# Predictions of a model fitted to DFT for known or invented materials (not simulated directly)

crystal & symmetry & case & theory & remark & result \\
\hline
B5NdO10Zn & No. 14 & - & ML-DFT (r2SCAN) & - & formation enthalpy -2.72 eV atom⁻¹ \\
BBaRu & No. 129 & - & ML-r²SCAN+rVV10 & - & Drude plasma energy ħΩ_p 2.66 eV \\
amorphous 25Ta2O5-24.2La2O3-43.8HfO2-7Al2O3 (mol%) & - & - & ML-DFT (r2SCAN) & a learned potential made the glass & static relative permittivity 19.8 \\
1L HfS2 on an Al(111) electrode & - & - & ML-r²SCAN+rVV10 & - & unrelaxed work of adhesion 0.51 J/m² \\
amorphous 41CaO-37TiO2-22SiO2 (mol%) & - & - & ML-DFT (r2SCAN) & a learned potential made the glass & static relative permittivity 14.2 \\
Al3GaAs4 & P-43m & interstitial Ni & an ML model of the study of a defect (r²SCAN+rVV10, against HSE06's band edges) & further charges may be stable & defect formation energy for a midgap Fermi level, minimized over the allowed atomic chemical potentials 1.75 eV \\
a-Hf30N23B35H12 (density 2.275 g/cm³) & - & - & ML-r²SCAN+rVV10 & a learned potential made the glass & elastic modulus (E) 222 GPa \\
C12Hf5Nb3W4 & No. 12 & neutral carbon monovacancy, in the carbon-rich limit & ML-DFT (r2SCAN) & - & energy of formation 0.04 eV \\
Zr(SeO3)2 & P21 & (101) surface & an ML model of the study of adsorption in HSE06+D4 (starting from r²SCAN's structures) & - & ΔE_F* (HSE06+D4) 1.31 eV \\
CaCd2S3 & No. 44 & lithium-for-calcium substitution & ML-hybrid DFT (HSE06) & further charges may be stable & (0/-) defect level above the top of the valence band 0.54 eV \\
N3WY & No. 15 & carbon-for-nitrogen substitution & an ML model of the study of a defect (r²SCAN, against HSE06's band edges) & further charges may be stable & defect formation energy for a midgap Fermi level, minimized over the allowed atomic chemical potentials 2.14 eV \\
Ba8Tl3Bi6O9 & P2/m & - & ML-DFT (r2SCAN) & - & incompressibility 39.3 GPa \\
Ir8Li4Ni3Sb4Sc3Sn6Zr7 & No. 6 & (110) slab & ML-DFT (r2SCAN) & - & γ_surf 1.59 J/m² \\
a-Sb17Ag4Se63Te16 & - & - & ML-DFT (r2SCAN) & a learned potential made the glass & static relative permittivity 24.1 \\
Ga2Ni3SnIr5 & C2/m & - & ML-DFT-PBEsol & - & ρ(300 K) 31.7 μΩ·cm \\
CuPN2(101) (I-42d) with a SrIn2P2(0001) (P6_3/mmc) overlayer & - & - & ML-r²SCAN+rVV10 with HSE06 band edges & - & valence band discontinuity ΔE_v (positive if higher in the film) 1.14 eV \\
HgMgTe2 & No. 156 & - & ML-DFT (r2SCAN) & - & κ_L (avg., isotopically pure, 300 K, r2SCAN-BTE) 1.71 W/mK \\
amorphous 71.1In2O3-24.6SnO2-4.4Al2O3 (mol%) & - & - & ML-r²SCAN+rVV10 & a learned potential made the glass & formation energy -1.84 eV atom⁻¹ \\
As4CdIn14Sn10 & No. 166 & - & ML-DFT-PBEsol & - & estimated E_g 0.00 eV \\
ZrTe(11-20) (P-6m2) with a HfRu(111) (Pm-3m) overlayer & - & - & ML-r²SCAN+rVV10 & this method failed a lab check & work of interfacial separation 3.22 J/m² \\
1L α-In2Se3 (tetrahedral In down) on a Nb(110) electrode & - & - & ML-r²SCAN+rVV10 with HSE06 band edges & this method failed a lab check & Schottky barrier to the conduction band 0.49 eV \\
BiLi2Rb & No. 59 & lithium monovacancy, under the most favorable growth conditions for the defect & ML-r²SCAN+rVV10 with HSE06 band edges & further charges may be stable & E_form (E_F at midgap) 0.31 eV \\
CuO3Zn2 & No. 15 & - & ML-hybrid DFT (HSE06) & - & ε_inf 4.47 \\
a-Ba39In26Se35 & - & - & ML-r²SCAN with HSE06's shift & a learned potential made the glass; this method failed a lab check & estimated optical band gap E_g from the Tauc plot 1.74 eV \\
a-Si6Se54S40 & - & - & ML-r²SCAN with HSE06's shift & a learned potential made the glass; this method failed a lab check & estimated optical band gap E_g from the Tauc plot 1.76 eV \\
La4Ag3In2 & C2/m & - & ML-DFT (r2SCAN) & - & formation enthalpy -0.39 eV atom⁻¹ \\
AgCoTi2 & No. 11 & - & ML-DFT (r2SCAN) & - & G 43.4 GPa \\
MnNiRhAl & F-43m & - & ML-DFT (r2SCAN) & - & Drude plasma energy ħΩ_p 5.51 eV \\
NaSbO3/K0.5Ag0.5Ta0.25Nb0.75O3 heterostructure grown on SrTiO3(001) & - & - & an ML model of a dielectric-dependent hybrid with spin–orbit coupling & this method failed a lab check & valence band discontinuity ΔE_v (positive if higher in the first layer) -1.21 eV \\
Ba5Bi2S2 & No. 36 & (100) slab & ML-r²SCAN+rVV10 & - & valence band maximum below the vacuum level 3.22 eV \\
BLa3Rh3 & No. 189 & - & ML-DFT (r2SCAN) & - & Drude plasma energy ħΩ_p 2.76 eV \\
Si(111) with a NbNi3 overlayer, with F segregated at the interface & - & - & ML-r²SCAN with HSE06 band edges & this method failed a lab check & Schottky barrier to the conduction band 0.55 eV \\